Estimates for ideal, clean interfaces

{"formula": "F-43m SiGe(110) covered by I41/amd Mg2NF(101)", "xc": "surrogate r2SCAN+rVV10", "work of separation [J m-2]": 0.76}